Estimates, from a fitted model

Table. ML-estimated formation enthalpy [eV per atom].
Mn3Al2(CaO4)3 [Ia-3d] | -2.8
Ce4Zn3Te9 | -1.3
RuSi2 | -0.50
Cs4Mg3O5 | -2.1
Rb2AgSmCl6 | -2.1
La2Se2S [P-3m1] | -2.4
CeSc | -0.09
Rb2KGdCl6 | -2.4
Y3Hf | -0.07
Ba0.72K0.28O2 | -1.9
Tl2Co3Br11 | -0.71
Tl2TeO2 | -0.79
Si3Ru [P42/mnm] | -0.32
CsP | -0.55
Na12GdBr3O6 | -1.9
La2Si | -0.60
Ca5Sb3F [P63/mcm] | -1.7
FeO4Sc2 [Fd-3m] | -3.2
YbAsS4 | -0.9
Cs2FeSnSe4 | -0.9
HfCo2Te | -0.49
VCr12 | 0.05
CuSO3 [Pnma] | -1.1
Li24CdSn3Se19 | -1.2
NbCu2HO5 | -1.6
Li3Rh | -0.11
In3Ru2 | -0.11
Sc0.3Zr0.3F3.7 | -2.5
Rb7Zn2Cl8I3Br6 | -1.5
Co0.56Zn0.44O | -1.5
Ti3Fe5 | -0.26
CoH8Cl2O4 | -1.0